Crystal; Space group; Case; Functional; Result
ZrPt3 on SiGe(110); -; -; ML-r2SCAN; interfacial energy 0.48 J m-2
InLaO3; R-3c, rhombohedral; (10-11) facet, from the bulk band edges; ML-r2SCAN; VBM depth below vacuum 5.10 eV